In place of calculations or measurements, all entries below give a machine-learned model's estimate of what the named method would yield. Some random noise has been added.

The table lists the ML-estimated hybrid DFT (HSE06) pair binding energy (isolated defects minus complex) for neutral pair from neutral constituents for the $\mathrm{O_{N}}$-$\mathrm{Sb_{N}}$ complex in β-N$_{4}$Si$_{3}$ as -0.1 eV.
Evaluating the binding energy (positive if they attract) (between neutral defects) for a nickel–hafnium defect pair (Ni_Si–Hf_i) in zinc-blende SiGe (an ordered alloy) with ML-estimated hybrid DFT (HSE06) gives 2.60 eV.
Entry for the TiN (001)/Ni2B (101) boundary decorated with 3.8e14 atoms/cm² of H (remark: not checked against measurements): ML-estimated DFT (r2SCAN) relaxed work of separation = 1.35 J m⁻².
The ML-estimated DFT (r2SCAN) value of the segregation energy for one Ga atom in place of a host Si atom at the plane of contact between Hf0.6Mg0.4O1.6 and Si (100) (remark: an idealized interface; a learned potential made the glass) is about -0.3 eV.
With ML-estimated DFT (r2SCAN), the segregation energy (final minus initial energy as the dopant leaves the semiconductor interior for the best interface site) for one Zn atom in place of a host Si atom at the buried interface of CrGe-covered Si (111) (remark: an idealized interface) is -1.8 eV.
ML-estimated DFT (r2SCAN) | an interstitial Ta atom at the junction of VGe2 and Si (110) (remark: an idealized interface) | interface segregation energy | about -2.9 eV
Going by ML-estimated hybrid DFT (HSE06), the binding energy of the complex for neutral pair from neutral constituents (positive means attraction) for a vacancy of Si next to La on Si's site in zinc-blende SiGe (F-43m, an ordered alloy) should be 3.1 eV.
Turning to an interstitial C atom at the boundary between SiGe (100) and a film of LaCu2 (relaxed from COD 1524225) (remark: an idealized interface), the ML-estimated DFT (r2SCAN) segregation energy per atom (most stable interface position minus a position inside the semiconductor) amounts to -2.5 eV.
When C at an interstitial site paired with an Al dopant on a Si site (Cᵢ–Al(Si)) in zinc-blende SiGe (F4̄3m, ordered arrangement of the alloy atoms) is treated with ML-estimated hybrid DFT (HSE06), the association energy (neutral pair from neutral constituents, positive means attraction) is 0.9 eV.
Going by ML-estimated DFT (r2SCAN), the bulk-to-interface transfer energy (dopant energy at the best interface site minus that in the semiconductor) for the Mg-on-Si substitution where W meets Si (111) (remark: an idealized interface) should be about -2.60 eV.
